The following values are all machine-learning estimates of the named functional's results, rather than calculations or measurements. Some random noise has been added.

We report the estimated HSE06 binding energy (drop in energy from two distant neutral defects to one neutral pair) for the nearest-neighbour configuration of the C_i defect and the H-on-As substitution in zinc-blende GaAs as about 3.6 eV.
Applied to one Ag atom in place of a host B atom as a nearest neighbour of Cd at a site normally held by B in BN (P63/mmc), estimated HSE06 gives the binding energy (neutral pair relative to its separate neutral parts, positive if bound) as 1.2 eV.
System: a defect pair in 4H-SiC with the Ag_Si substitutional defect next to a single C interstitial; functional: estimated HSE06; binding energy (cost of moving the two defects far apart, all species neutral): 1.8 eV.
System: a defect pair in LaAlO3 (R-3c) with the Nb interstitial next to Co on the La sublattice; functional: estimated HSE06; pairing energy (isolated neutral defects minus neutral pair, positive if bound): 7.34 eV.
Note on monolayer WS2 with the Fe adatom sitting right next to Ge on the W sublattice: pairing energy (isolated neutral defects minus neutral pair, positive if bound) with estimated HSE06 is 4.0 eV.
Note that the estimated HSE06 defect-defect binding energy for Ni at an interstitial site in the first coordination shell of the Br-on-O substitution in cuprite Cu2O (remark: all defects neutral) is about 0.54 eV.
In this work, the neutral-state binding energy for SrTiO3 (I4/mcm) with Ba on the Sr sublattice sitting right next to interstitial Ag at the estimated HSE06 level is 0.55 eV.
The estimated HSE06 functional places the binding energy (energy released when two neutral defects form a neutral pair) for the nearest-neighbour pair of Ta at an interstitial site and Sc at a site normally held by Sn in SnO2 (P42/mnm) at 3.81 eV.
The estimated HSE06 functional places the pair binding energy (energy of the isolated neutral defects minus that of the neutral pair) for the 1NN complex of the F interstitial with an extra Au atom between lattice sites in rock-salt MgO at about 2.90 eV.
Checked the estimated HSE06 complex binding energy (sum of the two neutral formation energies minus that of the neutral pair) for the 1NN complex of an empty Sb lattice site with Al at a site normally held by Ga in zinc-blende GaSb and got -0.1 eV.
For an extra C atom between lattice sites and substitutional Si on the N site side by side in cubic BN, the binding energy (neutral pair relative to its separate neutral parts, positive if bound) expected from estimated HSE06 is 2.3 eV.
For SiO2 with a single O vacancy sitting right next to Sr on the Si sublattice, the pair binding energy (neutral charge states, negative if unbound) expected from estimated HSE06 is 6.7 eV.
We consider the 1NN complex of Si at a site normally held by La with Sb occupying one O site in hexagonal La2O3, for which the estimated HSE06 defect binding energy (pair and separate parts all uncharged, positive means bound) is about 4.1 eV.
